Estimated by a model fitted to DFT

- cuprite Cu2O, nickel in an interstitial position complexed with sodium in an interstitial position: estimated HSE pairing energy for Na_i^{1+} + Ni_i^{0} ⇌ (Na_i-Ni_i)^{1+} (energy cost of separating the pair) 0.1 eV
- 2H-WSe2 in P63/mmc, Be on W's site next to interstitial H: ML-predicted HSE (remark: shallow levels aren't counted) (2-/3-) thermodynamic transition level above the valence band edge 1.37 eV
- 4H-SiC, gold replacing silicon complexed with aluminum replacing silicon: ML-predicted HSE (remark: shallow levels aren't counted) (0/1-) thermodynamic transition level above the valence band edge 0.55 eV
- rutile TiO2 in P4_2/mnm, nitrogen replacing oxygen complexed with carbon replacing titanium: ML-estimated HSE (remark: shallow levels aren't counted) (5+/4+) thermodynamic transition level above the valence band edge 1.6 eV
- B4 ZnO, molybdenum replacing zinc complexed with indium replacing zinc: estimated HSE (remark: shallow levels aren't counted) (4+/3+) thermodynamic transition level above the valence band edge 0.39 eV
- rutile GeO2, lithium in an interstitial position complexed with lithium replacing germanium: ML-predicted HSE (remark: shallow levels aren't counted) (0/1-) thermodynamic transition level above the valence band edge 1 eV
- ordered Hf0.5Zr0.5O2 in Pc, tellurium replacing oxygen complexed with strontium replacing hafnium, ordered alloy structure: ML-estimated HSE pairing energy for Sr_Hf^{2-} + Te_O^{2-} ⇌ (Sr_Hf-Te_O)^{4-} (energy cost of separating the pair) 0.17 eV
- wurtzite AlN, chlorine replacing nitrogen complexed with boron replacing aluminum: surrogate HSE pairing energy for Fermi energy at the conduction band edge (energy cost of separating the pair) 1.59 eV
- monoclinic HfO2 in P2_1/c, tungsten replacing hafnium complexed with titanium replacing hafnium: ML-estimated HSE (remark: shallow levels aren't counted) (2-/3-) thermodynamic transition level below the conduction band edge 0.14 eV
- wurtzite GaN in P63mc, P on N's site next to Si on N's site: ML-predicted HSE pairing energy for P_N^{0} + Si_N^{0} ⇌ (P_N-Si_N)^{0} (energy cost of separating the pair) 0.42 eV
- Ge-I, manganese in an interstitial position complexed with substitutional sulfur: ML-estimated HSE pairing energy for Fermi energy at the conduction band edge (energy cost of separating the pair) 1.31 eV
- InGaZnO4 in P2/m, Be on Ga's site next to Ge on In's site, an ordered alloy: estimated HSE pairing energy for Be_Ga^{1+} + Ge_In^{1+} ⇌ (Be_Ga-Ge_In)^{2+} (energy cost of separating the pair) -0.13 eV
- wurtzite BeO in P6_3mc, magnesium replacing beryllium complexed with magnesium replacing beryllium: surrogate HSE (remark: shallow levels aren't counted) (0/2-) thermodynamic transition level above the valence band edge 8.58 eV
- β-Ga2O3, oxygen self-interstitial complexed with carbon replacing oxygen: ML-predicted HSE (remark: shallow levels aren't counted) (0/2-) thermodynamic transition level above the valence band edge 3.79 eV
- fluorite CaF2, phosphorus replacing calcium complexed with arsenic replacing fluorine: ML-HSE pairing energy for As_F^{2-} + P_Ca^{1+} ⇌ (As_F-P_Ca)^{1-} (energy cost of separating the pair) 4.1 eV
- In2O3 in Ia-3, Sr migration by the vacancy mechanism, bixbyite, on In's site, paired with a vacancy of In, charge -4: surrogate r²SCAN migration barrier 2.26 eV
- alpha-Al2O3 in R-3c, La on Al's site next to Li on Al's site: ML-HSE pairing energy for La_Al^{0} + Li_Al^{1+} ⇌ (La_Al-Li_Al)^{1+} (energy cost of separating the pair) 1.62 eV
- h-BN in P6_3/mmc, hydrogen in an interstitial position complexed with gallium replacing boron: ML-predicted HSE (remark: shallow levels aren't counted) (1+/1-) thermodynamic transition level below the conduction band edge 2.59 eV
- zinc-blende InP in F-43m, F on P's site next to interstitial Na: ML-HSE (remark: shallow levels aren't counted) (3+/1+) thermodynamic transition level below the conduction band edge 0.86 eV
- zinc-blende GaSb, diffusion of the Ti_Ga-V_Ga complex, q = -1: ML-predicted HSE migration barrier 1.87 eV
- rhombohedral LaAlO3 in R-3c, fluorine replacing oxygen complexed with bromine replacing oxygen: estimated HSE (remark: shallow levels aren't counted) (4+/2+) thermodynamic transition level above the valence band edge 0.21 eV
- HfSiO4 in I41/amd, Al on Hf's site next to Sc on Hf's site: ML-HSE pairing energy for Fermi energy at the valence band edge (energy cost of separating the pair) 0.53 eV
- alpha-quartz SiO2 in P3221, Mg on Si's site next to Nb on Si's site: ML-estimated HSE pairing energy for Fermi energy at the conduction band edge (energy cost of separating the pair) -1.32 eV
- diamond-cubic C, Ti_i diffusion, q = +2: surrogate HSE migration barrier 2.37 eV